Estimates, from a fitted model

For each compound: ML-estimated microhardness [gigapascals]; ML-estimated average atomic volume [Å³/atom]; ML-estimated formation enthalpy [eV/atom]; ML-estimated Debye characteristic temperature [K]; ML-estimated shear modulus [GPa]
Ni2C3 | 14.1 8.79 0.21 587 89
Mo2TiGaN2 | 7.6 11.76 -0.81 529 126
ScRh3B0.6C0.4 | 8.7 13.33 -0.72 398 94
Sn0.9Cu0.1O2 | 11.1 11.72 -1.86 510 84
Ti2W3 (Im-3m) | 5.9 16.06 -0.05 324 78
Cu0.03As1.94Te2.205Zr0.735 | 1.67 26.6 -0.52 210 23.7
Ti2V2C3 (C2/m) | 15.2 10.81 -0.79 733 149
Ag3Pb | 1.89 19.24 0.02 164 20.5
NaH2C3S | 1.61 12.99 -0.10 265 6.7
GaS2 (P-3m1) | 2.66 21.8 -0.74 264 19.9
CaRh3C | 4.39 14.11 -0.33 324 68
La1.2Sr2.7IrO4.41S2.94 | 4.79 17.88 -2.45 302 39.8
Cu2Zn0.18Mg0.82SnS4 | 2.93 20.5 -0.72 306 25.7
Ti2NiPd | 3.59 14.69 -0.43 276 35.5
Zn5Ag6 | 1.32 15.83 -0.07 229 27.3
AgSmS2 | 1.56 22.3 -1.53 242 26.6
MgNi1.99Pd0.01 | 5.1 13.21 -0.20 401 56
GdCrB4 | 21.2 10.10 -0.68 761 185
Pd9Ir2Au | 1.35 14.74 0.05 273 63
Tl2Sn(BiS3)2 | 0.59 26.6 -0.41 177 17.8
Co6AlGe | 5.01 11.60 -0.21 412 69
HfNbAu | 4.05 18.79 -0.38 255 64
YInSiRh3C | 6.6 15.52 -0.71 335 70
Ag3BiS3 | 1.04 22.1 -0.21 134 9.1
ISeP0.01Ge0.03 | 0.56 36.6 -0.02 114 5.6
CoIrTa | 12.0 14.05 -0.44 340 126
La0.8Tb0.2 (Fm-3m) | 0.52 36.1 -0.04 146 16.0
Sr2TaO3N (Cmcm) | 8.7 14.62 -2.77 423 78
In21Cu25 | 4.12 17.18 -0.06 255 34.7
ScGe3 | 2.53 18.03 -0.48 370 52
TiCd2 | 2.19 19.49 -0.11 250 36.9
Ru0.89Si0.012Os0.068Ir0.03As2 | 10.1 16.56 -0.38 443 106